Surrogate-model predictions

* 4H-SiC (P63mc, No. 186), pair made of an In substitutional on C and N in an interstitial position: ML-estimated HSE06 binding energy ((In_C-N_i)⁺² from In_C⁺¹ + N_i⁺¹, energy released on pairing) 0.93 eV
* monoclinic HfO2, pair made of Be in an interstitial position and N in an interstitial position: surrogate HSE06 binding energy ((Be_i-N_i)⁺⁴ from Be_i⁺² + N_i⁺², energy released on pairing) -0.63 eV
* monoclinic ZrO2, pair made of a F substitutional on O and a P substitutional on Zr: surrogate HSE06 binding energy (neutral defects, energy released on pairing) 1.75 eV
* ordered ferroelectric Hf0.5Zr0.5O2, diffusion of interstitial Re, q = +2: ML-estimated r²SCAN migration barrier 2.56 eV
* α-quartz SiO2 (P3221), interstitial Cu next to interstitial Fe: ML-HSE06 (remark: shallow levels aren't counted) (+3/+4) charge transition level above the VBM 0.32 eV
* zinc-blende SiGe (F-43m), Cd on Si's site next to Sn on Si's site, an ordered alloy: estimated HSE06 (remark: shallow levels aren't counted) (-1/0) charge transition level above the VBM 0.22 eV
* wurtzite ZnO (P63mc), C on Zn's site next to N on O's site: ML-predicted HSE06 binding energy (E_F at the VBM, energy released on pairing) 0.7 eV
* Si-I, pair made of a substitutional As atom and a substitutional Cl atom: ML-HSE06 binding energy (E_F at the CBM, energy released on pairing) 1.52 eV
* hcp Ru, diffusion of Ru-site W via Ru vacancies: estimated r²SCAN migration barrier 2.45 eV
* InGaZnO4 (P2/m, No. 10), pair made of a Nb substitutional on Ga and a P substitutional on Ga, long-range-ordered alloy: ML-HSE06 binding energy (neutral defects, energy released on pairing) 0.48 eV
* zircon-type HfSiO4, pair made of a F substitutional on O and a La substitutional on Si: ML-HSE06 (remark: shallow levels aren't counted) (+1/+2) charge transition level above the VBM 0.67 eV
* α-Al2O3, pair made of a Fe substitutional on Al and a Zn substitutional on Al: ML-predicted HSE06 binding energy ((Fe_Al-Zn_Al)⁻² from Fe_Al⁻¹ + Zn_Al⁻¹, energy released on pairing) -0.4 eV